Surrogate-model predictions

| Formula | Theory | Remark | Result |
|---|---|---|---|
| Li₂PdO₂(001)/Ca₂Si(100) interface | ML-estimated r2SCAN+rVV10 | - | work per unit area to separate the interface into two free surfaces 1 J/m^2 |
| Fm-3m YSe(100) on Pm-3m ScAl3(111) | ML-estimated r2SCAN+rVV10 | - | work per unit area to separate the interface into two free surfaces 1.4 J/m^2 |
| SrAg₅(10-10)/Pt₃Ge(211) interface | ML-estimated r2SCAN+rVV10 | - | work per unit area to separate the interface into two free surfaces 2.7 J/m^2 |
| Fm-3m Pd(111) on Pm-3m LaAlO3(110) | ML-estimated r2SCAN+rVV10 | this method failed a lab check: work of separation | work per unit area to separate the interface into two free surfaces 1.5 J/m^2 |
| Ga(111)/YSi(010) interface | ML-estimated r2SCAN+rVV10 | - | work per unit area to separate the interface into two free surfaces 2.1 J/m^2 |
| Hf₂Si(001)/Ca₂GeO₄(101) interface | ML-estimated r2SCAN+rVV10 | this method failed a lab check: work of separation | work per unit area to separate the interface into two free surfaces 1.5 J/m^2 |
| TaGe₂(0001)/V₆Si₅(110) interface | ML-estimated r2SCAN+rVV10 | - | work per unit area to separate the interface into two free surfaces 3.4 J/m^2 |
| Fm-3m AcH2(110) on F-43m GaSb(100) | ML-estimated r2SCAN+rVV10 | this method failed a lab check: work of separation | work per unit area to separate the interface into two free surfaces 1.5 J/m^2 |
| Pnma FeB(210) on Pmmn CuTe(001) | ML-estimated r2SCAN+rVV10 | - | work per unit area to separate the interface into two free surfaces 0.6 J/m^2 |
| Ca₃SiO(110)/HfSe₂(0001) interface | ML-estimated r2SCAN+rVV10 | - | work per unit area to separate the interface into two free surfaces 1 J/m^2 |
| I41/amd Mo2N(001) on Fm-3m InTe(100) | ML-estimated r2SCAN+rVV10 | - | work per unit area to separate the interface into two free surfaces 2 J/m^2 |
| W₅Si₃(101) with a TiN(001) overlayer | ML-estimated r2SCAN+rVV10 | this method has passed no lab check, and failed one on pairs that react | reversible work per unit area to separate the interface into two free surfaces 2.9 J/m^2 |